Estimated by a model fitted to DFT

estimated r2SCAN+rVV10 run on LuIr2(100) on YB4(001) finished: work of interfacial separation = 4.5 J m⁻²
estimated r2SCAN+rVV10 run on TiRe(100) on Cu2SnTe3(101) finished: work of interfacial separation = 2.9 J m⁻²
estimated r2SCAN+rVV10 run on V8N(110) on LuNiSb(110) (remark: this method failed a lab check: work of separation) finished: work of interfacial separation = 3 J m⁻²
estimated r2SCAN+rVV10 run on Co2Al9(101) on PtSe2(0001) finished: work of interfacial separation = 1.3 J m⁻²